tetragonal MoSi2(110)/TiO2(101) [P42/mnm] by ML-r2SCAN+rVV10 (remark: this method failed a lab check) => ideal work of separation (W_sep) 1.6 J/m²
orthorhombic ZrSi(001)/fcc Cu(110) by ML-r2SCAN+rVV10 (remark: this method failed a lab check) => ideal work of separation (W_sep) 3.1 J/m²
hexagonal NbN(10-11)/cubic BaSnO3(100) by ML-r2SCAN+rVV10 (remark: this method failed a lab check) => ideal work of separation (W_sep) 3.7 J/m²
cubic Sc3InN(100)/ζ-Fe2N-type W2C(010) by ML-r2SCAN+rVV10 (remark: this method failed a lab check) => ideal work of separation (W_sep) 4.3 J/m²
orthorhombic AlInN2(010) [wurtzite (10-10)]/A15 Nb3Au(100) by ML-r2SCAN+rVV10 (remark: this method failed a lab check) => ideal work of separation (W_sep) 3.6 J/m²
cubic PtSn2(110)/monoclinic Cu2GeS3(010) by ML-r2SCAN+rVV10 (remark: this method failed a lab check) => ideal work of separation (W_sep) 0.8 J/m²
orthorhombic CaTiO3(010)/full-Heusler Co2FeAl(100) by ML-r2SCAN+rVV10 (remark: this method failed a lab check) => ideal work of separation (W_sep) 3.0 J/m²
I4/mmm In(101) on P21/c MoO2(100) by ML-r2SCAN+rVV10 (remark: this method failed a lab check) => ideal work of separation (W_sep) 0.9 J/m²
Fm-3m Rh(111) on Cmcm ScSi(010) by ML-r2SCAN+rVV10 (remark: this method failed a lab check) => ideal work of separation (W_sep) 4.1 J/m²
Fd-3m MgIn2S4(100) on Pbam PbZrO3(001) by ML-r2SCAN+rVV10 (remark: this method failed a lab check) => ideal work of separation (W_sep) 0.9 J/m²
orthorhombic Sr2Nb2O7(010)/cubic LaAlO3(110) by ML-r2SCAN+rVV10 (remark: this method failed a lab check) => ideal work of separation (W_sep) 1.2 J/m²
cubic PbS(110)/orthorhombic ZnAs(001) by ML-r2SCAN+rVV10 (remark: this method failed a lab check) => ideal work of separation (W_sep) 0.7 J/m²
Fm-3m BaF2(111) on Cmce BaB2Se6(001) by ML-r2SCAN+rVV10 (remark: this method failed a lab check) => ideal work of separation (W_sep) 0.3 J/m²
orthorhombic FeAl3Si2(001)/cubic ZrN(100) by ML-r2SCAN+rVV10 (remark: this method failed a lab check) => ideal work of separation (W_sep) 2.3 J/m²
orthorhombic CaTi2O4(001)/trigonal La2O2S(0001) by ML-r2SCAN+rVV10 (remark: this method failed a lab check) => ideal work of separation (W_sep) 1.5 J/m²
F-43m ZnS(110) on P63mc CdS(11-20) by ML-r2SCAN+rVV10 (remark: this method failed a lab check) => ideal work of separation (W_sep) 0.5 J/m²